Estimates from a network trained on simulations for known or invented materials (not first-principles results):

ordered Hf0.5Ti0.5Tl (space group I4/mmm, #139), (103) surface plane; ML-r2SCAN; surface formation energy 1.07 J/m2
BiIr2O7 (space group P4_122, #91), (210) surface plane; ML-r2SCAN; surface formation energy 1.02 J/m2
Ir7W2Co2 (space group C2/m), (20-1) surface; ML-r2SCAN; surface formation energy 2.67 J/m2
Ca2Ag3Al4Sn (space group P-4m2, #115), (114) surface plane; ML-r2SCAN; surface formation energy 0.89 J/m2
YPt8P2 (space group C2/m, #12), (100) surface plane; ML-r2SCAN; surface formation energy 1.36 J/m2
Sc2ON2H2 (space group P-3m1, #164), (01-12) surface plane; ML-r2SCAN; surface formation energy 0.81 J/m2
Ge2Ni (space group I4/mmm, #139), (116) surface plane; ML-r2SCAN; surface formation energy 0.77 J/m2
ScCu4Si2 (space group Cmmm, #65), (131) surface plane; ML-r2SCAN; surface formation energy 1.46 J/m2